Surrogate-model predictions

compound & theory & interface separation energy [J/m2] \\
\hline
HfB2(0001)/TaB2(10-11) stack & ML-predicted r2SCAN+rVV10 & 4.69 \\